Q: What does ML-DFT (r2SCAN) give for Ir10Ca7 in R-3m?
A: The abs. cross section per particle volume (small sphere in water, 700–1350 nm) is 3.8 μm²/μm³.

Task: estimate the ML-DFT (r2SCAN) result for Ni2CoTi3 in P4/mmm.
Answer: abs. cross section per particle volume (small sphere in water, 700–1350 nm) 7.8 μm²/μm³

Q: What does ML-DFT (r2SCAN) give for AgNdGe in P63mc?
A: The abs. cross section per particle volume (small sphere in water, 700–1350 nm) is 2.8 μm²/μm³.

Task: estimate the ML-DFT (r2SCAN) result for Cu5Pd6O in Immm.
Answer: abs. cross section per particle volume (small sphere in water, 700–1350 nm) 4.6 μm²/μm³

Q: What does ML-DFT (r2SCAN) give for Ce2OsIr3 in R-3m?
A: The abs. cross section per particle volume (small sphere in water, 700–1350 nm) is 2.8 μm²/μm³.

Q: What does ML-DFT (r2SCAN) give for Pd3Ba4Ge in R-3m?
A: The abs. cross section per particle volume (small sphere in water, 700–1350 nm) is 7.9 μm²/μm³.

Task: estimate the ML-DFT (r2SCAN) result for Hf9Zr2Co6Si3Sn in Pm.
Answer: abs. cross section per particle volume (small sphere in water, 700–1350 nm) 4.7 μm²/μm³

Q: What does ML-DFT (r2SCAN) give for Rh4TaY2Ge3 in P-4m2?
A: The abs. cross section per particle volume (small sphere in water, 700–1350 nm) is 6.0 μm²/μm³.

Task: estimate the ML-r2SCAN+rVV10 result for CrNiP2 in Pmc21.
Answer: abs. cross section per particle volume (small sphere in water, 700–1350 nm) 4.4 μm²/μm³

Q: What does ML-DFT (r2SCAN) give for Ni8Co28Ga7GeB4 in I-4m2?
A: The abs. cross section per particle volume (small sphere in water, 700–1350 nm) is 4.2 μm²/μm³.

Q: What does ML-DFT (r2SCAN) give for Ti6PdSb2 in P-62m?
A: The abs. cross section per particle volume (small sphere in water, 700–1350 nm) is 4.4 μm²/μm³.

Task: estimate the ML-DFT (r2SCAN) result for BiKAg6 in Pmm2.
Answer: abs. cross section per particle volume (small sphere in water, 700–1350 nm) 4.6 μm²/μm³

Q: What does ML-DFT (r2SCAN) give for Pd40NiZn8Mn7 in P4/mmm?
A: The abs. cross section per particle volume (small sphere in water, 700–1350 nm) is 4.8 μm²/μm³.

Q: What does ML-DFT (r2SCAN) give for Bi2NiIn in Amm2?
A: The abs. cross section per particle volume (small sphere in water, 700–1350 nm) is 3.7 μm²/μm³.

Task: estimate the ML-DFT (r2SCAN) result for InCuZrHf in P4mm.
Answer: abs. cross section per particle volume (small sphere in water, 700–1350 nm) 5.5 μm²/μm³

Q: What does ML-DFT (r2SCAN) give for Ni25Zr5B6H4 in R3m?
A: The abs. cross section per particle volume (small sphere in water, 700–1350 nm) is 4.3 μm²/μm³.

Q: What does ML-DFT (r2SCAN) give for Ir2Co5TaMg4 in P21?
A: The abs. cross section per particle volume (small sphere in water, 700–1350 nm) is 4.3 μm²/μm³.

Task: estimate the ML-DFT (r2SCAN) result for La4SnTe2Se in P2/m.
Answer: abs. cross section per particle volume (small sphere in water, 700–1350 nm) 12 μm²/μm³

Q: What does ML-DFT (r2SCAN) give for LuMn2 in Fd-3m?
A: The abs. cross section per particle volume (small sphere in water, 700–1350 nm) is 5.2 μm²/μm³.

Q: What does ML-DFT (r2SCAN) give for ThRa2Si2 in R32?
A: The abs. cross section per particle volume (small sphere in water, 700–1350 nm) is 4.5 μm²/μm³.

Task: estimate the ML-DFT (r2SCAN) result for RuAg2CoInCa2 in Fm-3m.
Answer: abs. cross section per particle volume (small sphere in water, 700–1350 nm) 4.7 μm²/μm³

Q: What does ML-DFT (r2SCAN) give for OsCoCaSi2 in I-4m2?
A: The abs. cross section per particle volume (small sphere in water, 700–1350 nm) is 7.3 μm²/μm³.

Q: What does ML-DFT (r2SCAN) give for Zn2PdSrGe2 in P-3m1?
A: The abs. cross section per particle volume (small sphere in water, 700–1350 nm) is 6.4 μm²/μm³.

Task: estimate the ML-DFT (r2SCAN) result for MnCo6Pt in P-6m2.
Answer: abs. cross section per particle volume (small sphere in water, 700–1350 nm) 3.8 μm²/μm³

Task: estimate the ML-DFT (r2SCAN) result for Rh4Ru3CoSc4Mg4 in P21/m.
Answer: abs. cross section per particle volume (small sphere in water, 700–1350 nm) 5.2 μm²/μm³

Task: estimate the ML-DFT (r2SCAN) result for Sc2MoIr9 in P4/mmm.
Answer: abs. cross section per particle volume (small sphere in water, 700–1350 nm) 3.1 μm²/μm³

Q: What does ML-DFT (r2SCAN) give for Zn4PtBaGe2 in R-3m?
A: The abs. cross section per particle volume (small sphere in water, 700–1350 nm) is 5.4 μm²/μm³.

Q: What does ML-DFT (r2SCAN) give for Pd3Tc4Co9Ti8 in P4/mmm?
A: The abs. cross section per particle volume (small sphere in water, 700–1350 nm) is 3.6 μm²/μm³.

Task: estimate the ML-DFT (r2SCAN) result for Au5Ge2Sb2 in C2/m.
Answer: abs. cross section per particle volume (small sphere in water, 700–1350 nm) 3.9 μm²/μm³

Task: estimate the ML-DFT (r2SCAN) result for Ba2Ag3CuGe4 in P-4m2.
Answer: abs. cross section per particle volume (small sphere in water, 700–1350 nm) 6.2 μm²/μm³

Task: estimate the ML-DFT (r2SCAN) result for TiIr2Zn in P4/mmm.
Answer: abs. cross section per particle volume (small sphere in water, 700–1350 nm) 3.2 μm²/μm³

Task: estimate the ML-r2SCAN+rVV10 result for Mn2La2Ca2Se3O3 in Fm-3m.
Answer: abs. cross section per particle volume (small sphere in water, 700–1350 nm) 7.4 μm²/μm³